# A fitted model's guesses for real and hypothetical materials

At the ML model of the study of a defect (r2SCAN+rVV10, against HSE06's band edges) level, a tin substitutional on aluminum (Sn_Al) in cubic Al4Sb3As (No. 215) (remark: further charges may be stable) shows a defect formation energy E_f (EF at midgap, most favorable chemical potentials) of 0.51 eV.
At the ML-r²SCAN level, orthorhombic LaLu2Th4N7 (No. 44) shows a B0 of 169 GPa.
At the ML-r2SCAN+rVV10 level, triclinic S12H12Cl4N2Pt (No. 2) shows an E_form of -0.31 eV per atom.
According to ML-r²SCAN, a dilute solid solution of ruthenium in bcc W has an impurity solution energy relative to its pure element of 0.86 eV.
According to ML-HSE06 with spin–orbit coupling, Si0.1875Ge0.8125/Si0.75Ge0.25 on Si0.5Ge0.5(001) (remark: this method failed a lab check) has a valence band offset of Si0.1875Ge0.8125 with respect to Si0.75Ge0.25 of 0.48 eV.
At the ML-r²SCAN level, amorphous HfO2 with a NbTa overlayer, with 2 interfacial O atoms per nm² (remark: a learned potential made the glass; this method failed a lab check) shows an effective gate work function φm,eff of 3.85 eV.
At the ML-r²SCAN level, hexagonal Ba4Al4CuNi3 (No. 189) shows an elastic shear modulus of 14.7 GPa.
At the ML-r2SCAN+rVV10 level, tetragonal Cs2GeI4 (No. 139) shows an electron effective mass m* of 0.219 m_e.
At the ML-r²SCAN level, a (01-15) slab of rhombohedral Ca3Ge2O8 (No. 166) shows a surface energy σ of 0.80 J m⁻².
At the ML-r²SCAN level, cubic Dy5Ga3O12 (No. 230) shows an electron effective mass m* of 0.41 m_e.
At the ML-r²SCAN level, crystalline Tl on amorphous HfO2 (remark: a learned potential made the glass) shows an unrelaxed work of separation of 0.26 J m⁻².
According to ML-RPBE, the (001) surface of La2CuGe2 (P4/mbm) has a DFT (RPBE) adsorption energy for H* of -0.41 eV.
At the ML-r²SCAN level, an IrO2/AlSb (110) Schottky junction shows an interface energy of -5.15 J m⁻².
At the ML-r2SCANh level, orthorhombic CaSb2O4 (No. 62) (remark: without LO-TO splitting) shows a highest optical phonon frequency at Γ of 748 1/cm.
According to ML-r²SCAN, Ba6Mg7F26 (Immm) has an electron effective mass m* of 0.56 m_e.
At the ML-HSE06 level, a hafnium vacancy defect (v_Hf) in orthorhombic HfGeF8 (No. 66) (remark: further charges may be stable) shows an acceptor level (0/-1) above Ev of 2.61 eV.
According to ML-PBEsol, a (0001) slab of rhombohedral MgAs2Te4 (No. 166) has a surface energy σ of 0.11 J m⁻².
According to ML-r2SCAN+D4, cubic Ir2MnAl (No. 225) has an estimated Eg of 0.00 eV.
At the ML-r²SCAN level, silver containing dissolved barium at 600 kelvin shows a GB segregation free energy of -1.36 eV.
According to ML-r²SCAN, crystalline Ir3WC4 on amorphous Al2O3 with 4.5 O/nm² between them (remark: a learned potential made the glass) has an unrelaxed work of separation of 2.22 J m⁻².
According to ML-r²SCAN, monoclinic Y2CrC2 (No. 12) has an elastic shear modulus of 70 GPa.
According to ML-r2SCAN+rVV10, Nb (110) (Im-3m) on top of Cu2SnTe3 (101) (Imm2) (remark: this method failed a lab check) has a work of separation per unit area of 2.59 J m⁻².
According to ML-r2SCAN+rVV10 with HSE06 band edges, Ag2SiS3 (10-1) (P21/c) grown on Ba3As2O8 (01-12) (R-3m) has a valence band offset of Ag2SiS3 with respect to Ba3As2O8 of 2.29 eV.
At the ML model of the study of a defect (r2SCAN, against HSE06's band edges) level, fluorine in an interstitial position (F_i) in triclinic SrSi3Ge5Ir3 (No. 2) (remark: further charges may be stable) shows a defect formation energy E_f (EF at midgap, most favorable chemical potentials) of 1.74 eV.
According to ML-r2SCAN+rVV10, triclinic SrAgCuSiTe4 (No. 2) (at 300 K) has a kL (no isotope scattering) of 0.53 W m-1 K-1.
According to ML-r²SCAN, trigonal Ra2ThPt2Au4 (No. 164) has an estimated Eg of 0.00 eV.
At the ML-r2SCAN+rVV10 level, orthorhombic BaGa4Te7 (No. 31) shows an electron effective mass m* of 0.46 m_e.
According to ML-r2SCAN+rVV10 with HSE06 band edges, Ti2GaN (0001) (P63/mmc) on top of CaSnF6 (01-12) (R-3) (remark: this method failed a lab check) has a ΦBn of 0.63 eV.
According to ML-r2SCAN+rVV10 with HSE06 band edges, R-3m PtCoO2(01-12) on R-3m B(10-11) (remark: this method failed a lab check) has a ΦBn of 1.68 eV.
At the ML-r2SCAN+U level, monoclinic Ac3InAl2O9 (No. 12) shows an elastic shear modulus of 102 GPa.
According to ML-r²SCAN, monoclinic Cu2WO3F4 (No. 9) has a hole effective mass mp* of 12.9 m_e.
At the ML-HSE06 level, a (-112) slab of triclinic Sr4Mg7ZnS10O2 (No. 1) (from the bulk band edges) shows an ionization energy of 5.95 eV.